ML estimates for materials that may not exist (not simulated directly).

Formula & Space group & System & Theory & Remark & Result \\
\hline
RuCdO$_3$ & No. 62 & (001) slab & ML-r²SCAN & - & surface formation energy 1.28 J/m² \\
AlSn3SbI8Cl4 & P-3 & (0001) surface & ML-r2SCAN+D4 & - & VBM depth below vacuum 6.43 eV \\
InZnHf$_2$ & No. 123 & - & ML-r²SCAN & - & elastic shear modulus 54 GPa \\
orthorhombic ZnCl$_2$ (010)/tetragonal YPO$_4$ (110) stack & - & - & ML-r2SCAN+rVV10 with HSE06 band edges & - & valence band offset E$_v$(film) − E$_v$(substrate) 0.73 eV \\
amorphous Lu61B28Ta11 oxide & - & - & ML-r2SCAN+rVV10 & a learned potential made the glass & formation energy -3.39 eV per atom \\
Mo (111)–1L-α-In$_2$Se$_3$ (tetrahedral In down) interface & - & - & ML-r2SCAN+rVV10 & - & unrelaxed work of separation W$_{sep}$ 4.82 J/m² \\
SrGeO3/K0.5Ag0.5Nb0.5Sb0.5O3 on NdGaO3(001) & - & - & an ML model of a dielectric-dependent hybrid with spin–orbit coupling & this method failed a lab check & conduction band offset E$_c$(second layer) − E$_c$(first layer) 1.88 eV \\
Co in the Ru matrix (T = 600 K) & - & - & ML-r²SCAN & - & GB segregation free energy -0.33 eV \\
C$_{10}$H$_{18}$Se$_4$O$_3$ & No. 63 & - & ML-r2SCAN+rVV10 & - & electron band mass 2.28 m0 \\
PtIrCaSi$_2$ & No. 119 & - & ML-r²SCAN & - & ω$_p$ 4.25 eV \\
SnTiZrC & No. 186 & - & ML-r²SCAN & - & ω$_p$ 4.60 eV \\
AlPd$_2$Mg$_3$ & No. 227 & - & ML-HSE & - & predicted band gap 0.00 eV \\
Tl(0001) on BaSO4(001) (baryte structure) & - & - & ML-r2SCAN+rVV10 with HSE06 band edges & - & φ$_{Bn}$ 3.57 eV \\
AlP (110)–TiGa$_3$ interface & - & - & ML-r2SCAN with HSE06 band edges & this method failed a lab check & φ$_{Bn}$ 0.67 eV \\
Pa$_{16}$Zr$_8$C$_9$N$_6$ & No. 38 & - & ML-r2SCAN+rVV10 & - & heat of formation -0.90 eV per atom \\
SnPbP$_4$N$_8$ & No. 7 & substitutional Ge on the P site & an ML model of the study of a defect (r2SCAN+rVV10, against HSE06's band edges, with one trapped carrier's self-interaction removed) & further charges may be stable & defect formation energy at mid-gap under the most favorable growth conditions 0.96 eV \\
Pd$_2$ReGaAl$_2$Ti$_2$ & No. 139 & - & ML-GGA-PBEsol & - & incompressibility 176 GPa \\
CoMn$_2$Te$_4$ & No. 148 & - & ML-r²SCAN & - & heat of formation -0.32 eV per atom \\
Na2Cr2GeSe6 & C2/m & - & ML-r2SCAN+rVV10 & - & effective hole mass 1.17 m0 \\
Ag (111) on MnP-type PdSi (111) & - & - & ML-r2SCAN+rVV10 & this method failed a lab check & W$_{sep}$ 2.16 J/m² \\
Y$_2$OSe$_2$ & No. 2 & - & ML-r²SCAN & - & electron band mass 1.14 m0 \\
ZrAuIn & F-43m & temperature: 300 & ML-r²SCAN & - & isotopically pure average lattice thermal conductivity at 300 K (r2SCAN, BTE) 13.6 W/(m K) \\
amorphous Hf$_{26.3}$Sc$_{5.1}$Zr$_{2.7}$O$_{65.8}$ & - & - & ML-r2SCAN with HSE06's shift & a learned potential made the glass; this method failed a lab check & predicted optical band gap E$_g$ from the Tauc plot 5.39 eV \\
amorphous Ge39Ga8Se36Te17 & - & - & ML-r2SCAN+D3 & a learned potential made the glass & formation energy -0.14 eV per atom \\
O-terminated diamond (110)–Ti$_3$Pd$_5$ interface & - & - & ML-r²SCAN & - & areal energy density of the interface -2.96 J/m² \\
amorphous Nb$_{23.3}$Al$_{7.4}$O$_{69.3}$ & - & - & ML-r²SCAN & a learned potential made the glass & static relative permittivity ε$_r$ 17.8 \\
Y3CuGeS7 & P63 & (10-10) surface & ML-r²SCAN & - & VBM depth below vacuum 5.79 eV \\
V$_2$Ti$_3$O$_9$ & No. 15 & - & ML-r2SCAN+U, with HSE06's ε∞ & - & static relative permittivity 54.6 \\
amorphous Si70Mg25La5 oxynitride with 53% N & - & - & ML-r2SCAN with HSE06's shift & a learned potential made the glass; this method failed a lab check & predicted optical band gap E$_g$ from the Tauc plot 5.06 eV \\
distrontium diphosphate & No. 14 & - & ML-r²SCAN & - & high-frequency dielectric constant 2.61 \\
β-Al$_{0.25}$In$_{0.25}$Ga$_{1.5}$O$_3$/β-Al$_{1.5}$In$_{0.5}$O$_3$ interface on a (001) β-AlIn$_{0.25}$Ga$_{0.75}$O$_3$ substrate & - & - & an ML model of a dielectric-dependent hybrid with spin–orbit coupling & this method failed a lab check & conduction band offset E$_c$(second layer) − E$_c$(first layer) 0.79 eV \\
SnTi$_2$O$_5$ & No. 107 & substitutional Cl on the O site, at the chemical potential limit most favorable to the defect & ML-r2SCAN with HSE06 band edges & further charges may be stable & E$_{form}$ (E$_F$ at midgap) 1.35 eV \\